To the reader: each result here is what a machine-learned model estimates the named functional would give, not a calculation or measurement. Some random noise has been added.

Within the ML-HSE06 approximation, the interstitial trapping energy for Si containing a single Li interstitial attached to a vacant site bordered by three Bi in substitutional positions (remark: all defects neutral) takes the value 0.7 eV.
The ML-HSE06 neutral-pair binding energy (positive when the pair is more stable than its separate neutral parts) for a single O atom replacing Ge and the Be_Ge substitutional defect on neighbouring sites in germanium is about 1.4 eV.
Using ML-HSE06, we find that the binding energy (separated minus paired, all defects neutral) for the first-neighbour pair formed by Pd on the Ga sublattice and Al at an interstitial site in Ga2O3 (C2/m) is 1.7 eV.
The ML-r2SCAN prediction for the segregation energy (final minus initial energy as the dopant leaves the semiconductor interior for the best interface site) of Se at a site normally held by Si located at the Si(110)/HfZn2 boundary (remark: an idealized interface) is -2.3 eV.
The predicted neutral-state binding energy for the In_Al substitutional defect immediately neighbouring one W atom in place of a host Al atom in zinc-blende AlAs, using ML-HSE06, is 0.14 eV.
Density functional theory with ML-HSE06 puts the pair dissociation energy (energy needed to split the neutral pair into isolated neutral defects) for an adsorbed Au atom and one Na atom in place of a host Te atom on neighbouring sites in monolayer MoTe2 at 1.6 eV.
Checked the ML-HSE06 complex binding energy (sum of the two neutral formation energies minus that of the neutral pair) for one Hf atom in place of a host Ge atom adjacent to Zn occupying one Si site in SiGe and got about 1.2 eV.
The ML-r2SCAN work of separation for Ag(111) on Ti-ended Ti2AlC(0001) (211 MAX structure) with B at a dose of 3.1e14 cm^-2 trapped beneath the film (remark: not checked against measurements) is 2.9 J/m².
Property: bulk-to-interface transfer energy (dopant energy at the best interface site minus that in the semiconductor); system: interstitial F at the CoSi/Si(110) interface (remark: an idealized interface); ML-r2SCAN value: -2.0 eV.
ML-HSE06 association energy (energy released on pairing, with all species neutral) for the nearest-neighbour pair of a substitutional Ta atom and an extra B atom between lattice sites in Ge: 1.71 eV.
Next is the nearest-neighbour pair of the S_i defect and Cd substituting for In in InGaAs2 (P-4m2), where ML-HSE06 puts the complex binding energy (sum of the two neutral formation energies minus that of the neutral pair) at 0.4 eV.
The table lists the ML-HSE06 binding energy (separated minus paired, all defects neutral) for Mn on the Si sublattice immediately neighbouring an extra Cl atom between lattice sites in silicon as about 0.8 eV.
For a defect pair in monolayer MoSe2 with Ta at a site normally held by Mo next to Sr at a site normally held by Mo (remark: all defects neutral), ML-HSE06 gives the pairwise binding energy as about 0.5 eV.
